Estimates, from a fitted model

Columns: ML-estimated modulus of compression [GPa]; ML-estimated indentation hardness [HV]; ML-estimated thermal conductivity [W/(m K)]; ML-estimated modulus of rigidity [GPa]; ML-estimated Debye θ [K]
CuI2, 17.6 81 1.48 8.8 134
P2Pt3S8, 19.3 211 4.01 12.5 177
Ge6As, 62 536 3.70 41.8 320
Al0.91AuNi4.09, 188 384 34.2 68 348